* amorphous Al₀.₄₁La₀.₃₁Hf₀.₂₈OxNy (N/(N+O) = 0.75): ML-r2SCAN with HSE06's shift (remark: a learned potential made the glass; this method failed a lab check) estimated Tauc gap 3.21 eV
* TcPd₃ (space group P6̄m2, hexagonal), neutral Pd-site vacancy (VPd), Pd-rich: ML-r2SCAN formation energy 1.26 eV
* amorphous Ge₁₂S₄₈Se₄₀: ML-r2SCAN with HSE06's shift (remark: a learned potential made the glass; this method failed a lab check) estimated Tauc gap 1.96 eV
* Y2Si7O2 (space group R-3m): ML-r2SCAN hole mass 0.44 m_e